crystal	space group	case	functional	remark	result
Cs1 Hg1 Li1 Te2	I-4m2	-	ML-r2SCAN+rVV10	-	estimated bandgap energy 1.08 eV
As4 Cd1 Mg1 Sn2	I-4	Cu atom occupying a Cd lattice site (Cu_Cd)	ML-r2SCAN+rVV10 with HSE06 band edges	further charges may be stable	acceptor ionization energy (0/-) 0.10 eV
Al7 Mn1 Pt8 Ti8	Pnma	-	ML-r²SCAN	-	intrinsic resistivity at 300 K 86 μΩ-cm
Ca6 F28 Li5 Sc1 Tl8	P1	-	ML-r2SCAN, quasi-harmonic to first order	-	α_V/3 at 300 K (r2SCAN) 23.2 ppm/°C
non-crystalline Ge20S20Se60	-	-	ML-r2SCAN+D3	a learned potential made the glass	energy of formation per atom -0.10 eV atom⁻¹
In0.25Ga0.75As0.4375P0.5625/GaAs0.75P0.125Sb0.125 on GaAs(001)	-	-	ML-HSE06 + spin-orbit coupling	this method failed a lab check	valence band lineup (In0.25Ga0.75As0.4375P0.5625 measured from GaAs0.75P0.125Sb0.125) -0.37 eV
As1 Ce6 Pa1 S24 Sc6	F-43m	-	ML-r²SCAN	-	ΔE_f -1.96 eV atom⁻¹
Ag2 Co1 S6 V2	C2/m	temperature: 300	ML-r²SCAN	-	κ_L (avg., isotopically pure, 300 K, r2SCAN-BTE) 3.17 W m-1 K-1
Cr1 Mn1 Ta1	Cmcm	pair of Ta_Cr and Cr_Ta antisite defects, charge: 0	ML-r²SCAN	-	ΔE for site exchange of a nearby atom pair 0.53 eV
Sn	I41/amd	dilute Sc solute	ML-r²SCAN	-	dissolution energy from the elemental solute -0.62 eV
CdZn2Se3	Cc	(13-3) surface	ML-r²SCAN	-	energy of sulfur adsorption with the regularized-restored SCAN (r²SCAN) functional 0.75 eV
Ba1 Li2 O8 W2	C2/c	-	ML-r²SCAN	-	shear modulus G 16.0 GPa
Co3 Ga1 Rh1	Pm-3m	pair of Co_Ga and Ga_Co antisite defects, charge: 0	ML-r²SCAN	-	ΔE for site exchange of a nearby atom pair 0.50 eV
a-Fe80Sc11P9	-	-	ML-r²SCAN	a learned potential made the glass	mass density (ρ) 6.65 g/cm³
Al3 Ir1 Sc4	Pmmm	-	ML-r²SCAN	-	shear modulus G 50 GPa
Ni5 Pd1 Te12	C2/m	-	ML-r²SCAN	-	intrinsic resistivity at 300 K 39.9 μΩ-cm
Ca3Au2O4	C2/m	-	ML-r²SCAN	-	average linear thermal expansivity at T = 300 K 10.1 ppm/°C
P1 S2 Se8 Sn6 Ta2	C2/m	-	ML-r2SCAN+rVV10, quasi-harmonic to first order	-	α_V/3 at 300 K (r2SCAN) 15.2 ppm/°C
cubic LaP(100) with a cubic GaP(100) overlayer	-	-	ML-r2SCAN+rVV10 with HSE06 band edges	-	valence band lineup (GaP measured from LaP) -0.15 eV
Ba1 O4 Ra1	Pnma	-	ML-r2SCAN+rVV10	-	shear modulus G 33.9 GPa
CaTe3O8	C2/c	Cl on O's site, in the growth that favours it most	ML-r2SCAN with HSE06 band edges	further charges may be stable	formation energy with the Fermi level at midgap 1.87 eV
La2AuBi	Pnma	neutral Au vacancy, Au-rich	ML-r2SCAN+rVV10	-	defect formation energy 1.87 eV
B4 Fe12 Ir3 Mn1 N12	Pm	-	ML-r²SCAN	-	estimated bandgap energy 0.00 eV
Rh(001) on Sb2O3(100) (valentinite structure)	-	-	ML-r2SCAN+rVV10 with HSE06 band edges	-	electron injection barrier 1.60 eV